Machine-learning estimates, not calculations

1. hexagonal MoSe2(0001)/palmierite-type Sr3V2O8(0001) junction: ML-estimated r2SCAN+rVV10 work of separation 0.35 J/m²
2. tetragonal CuMnAs(100)/tetragonal Sn(100) junction: ML-estimated r2SCAN+rVV10 work of separation 1.48 J/m²
3. P6/mmm CoSn(10-10) on R-3m B6O(01-12): ML-estimated r2SCAN+rVV10 (remark: this method failed a lab check: work of separation) work of separation 2.81 J/m²
4. Fe(110)/C-terminated antiperovskite-structured Ti3AlC(111) interface: ML-estimated r2SCAN+rVV10 (remark: this method has passed no lab check, and failed one on pairs that react) work of separation 4.77 J/m²
5. perovskite YScO3(001)/orthorhombic BaSiO3(001) junction: ML-estimated r2SCAN+rVV10 work of separation 1.15 J/m²
6. cubic CoSi2(110)/rock-salt HgPo(110) junction: ML-estimated r2SCAN+rVV10 work of separation 1.64 J/m²
7. hexagonal MgTe(11-20)/pyrochlore La2Sn2O7(100) junction: ML-estimated r2SCAN+rVV10 work of separation 1.11 J/m²
8. tetragonal CdAs2(100)/tetragonal Pr2O2Te(101) junction: ML-estimated r2SCAN+rVV10 work of separation 0.72 J/m²
9. orthorhombic FeAl6(001)/hexagonal YGa2(11-20) junction: ML-estimated r2SCAN+rVV10 work of separation 2.39 J/m²
10. Sn(100)/Sr-terminated orthorhombic perovskite-structured SrHfO3(010) interface: ML-estimated r2SCAN+rVV10 (remark: this method failed a lab check: a work of adhesion's change between two substrates) work of separation 0.71 J/m²
11. D03 Fe3Al(110)/rhombohedral Ba3Nb2O8(01-12) junction: ML-estimated r2SCAN+rVV10 (remark: this method failed a lab check: work of separation) work of separation 1.07 J/m²
12. Ccce AuSn4(010) on I41/amd TbAsO4(110): ML-estimated r2SCAN+rVV10 (remark: this method failed a lab check: work of separation) work of separation 0.44 J/m²